# Output of a DFT surrogate for known or invented materials

ML-r2SCAN+rVV10 with HSE06 band edges run on monoclinic MgWO4(010) contacted by rhombohedral Y2C(10-14) (remark: this method failed a lab check) finished: electron barrier = 0.3 eV
ML-r2SCAN+rVV10 with HSE06 band edges run on InSe(0001) (P63/mmc) contacted by hexagonal NdGa2(10-12) (remark: this method failed a lab check; 4f levels left out) finished: electron barrier = 0.5 eV
ML-r2SCAN+rVV10 with HSE06 band edges run on cubic CsH(100) contacted by tetragonal NbAs(001) (remark: this method failed a lab check) finished: electron barrier = 0.2 eV
ML-r2SCAN+rVV10 with HSE06 band edges run on orthorhombic ScAlN2(100) [wurtzite (11-20)] contacted by hexagonal Nb3S4(11-20) (remark: this method failed a lab check) finished: electron barrier = 2.4 eV
ML-r2SCAN+rVV10 with HSE06 band edges run on P42/nmc Nb4O5(100) on Fm-3m SrO(100), fit 2 (remark: this method failed a lab check) finished: electron barrier = 1.3 eV
ML-r2SCAN+rVV10 with HSE06 band edges run on rhombohedral LaSb5O12(10-14) contacted by rhombohedral Ni3Se2(11-20), coincidence cell 2 (remark: this method failed a lab check) finished: electron barrier = 1.7 eV
ML-r2SCAN+rVV10 with HSE06 band edges run on cubic SiGe(110) contacted by hexagonal YGa2(10-11) (remark: this method failed a lab check) finished: electron barrier = 0.7 eV
ML-r2SCAN+rVV10 with HSE06 band edges run on I4/mmm SrGa4(112) on P42/n Ag4SiO4(101) (remark: this method failed a lab check) finished: electron barrier = 0.4 eV
ML-r2SCAN+rVV10 with HSE06 band edges run on rhombohedral GeSb2Te4(0001) contacted by cubic CoSi(110) (remark: this method failed a lab check) finished: electron barrier = 0.0 eV
ML-r2SCAN+rVV10 with HSE06 band edges run on Im-3m Ta(110) on Cmc21 K2S3(100) (remark: this method failed a lab check) finished: electron barrier = 1.6 eV
ML-r2SCAN+rVV10 with HSE06 band edges run on cubic PbTe(100) contacted by TaN(10-11) (P-62m) (remark: this method failed a lab check) finished: electron barrier = -0.4 eV
ML-r2SCAN+rVV10 with HSE06 band edges run on R-3m Ti5Al2C3(0001) on Cmc21 K2S3(100) (remark: this method failed a lab check) finished: electron barrier = 1.6 eV